# Surrogate-model predictions for known or invented materials (not simulated directly)

formula  symmetry  theory  remark  result
triclinic Sc₂Fe₃O₈  P1̄  ML-PBEsol+U  -  static dielectric constant 26.3
trigonal Si₃Nb₅(101̄0)  P3̄m1  ML-r2SCAN  -  surface energy 2.43 J/m2
BaAu2Al2  Pnma  ML-r2SCAN  -  predicted band gap 0.00 eV
AuRhTe2  R-3m  ML-r2SCAN  -  shear modulus 21.2 GPa
TiOs on Ge(111)  -  ML-r2SCAN with HSE06 band edges  this method failed a lab check  electron barrier 0.46 eV
monoclinic BiNpO₄  P2₁/c  ML-r2SCAN+U  -  predicted band gap 1.57 eV
NiAl(110) on BaO-ended BaTiO3(001) (cubic perovskite structure)  -  ML-r2SCAN+rVV10  this method failed a lab check  work of separation 0.82 J/m²
amorphous Ge24Si8Se68  -  an ML model of a learned potential  -  density 3.67 g/cm³